Surrogate-model predictions

{"formula": "monoclinic HfO2", "case": "Hf at an interstitial site paired with a single Mo atom replacing Hf at nearest-neighbour distance", "xc": "estimated HSE06", "remark": "shallow levels aren't counted", "-1/-2 thermodynamic level below the CBM [eV]": 0.62}